{"compound": "(100) monoclinic Ga2 Te5 surface", "space_group": "C2/m, No. 12", "method": "ML-r2SCAN+rVV10", "valence band maximum below the vacuum level [eV]": 5.18}
{"compound": "interface of GaAs1−xPx (x = 0.75) with InxGa1−xP (x = 0.1875) (substrate: GaAs(110))", "method": "ML-HSE06 + SOC", "remark": "this method failed a lab check", "CBO (In0.1875Ga0.8125P relative to GaAs0.25P0.75) [eV]": 0.04}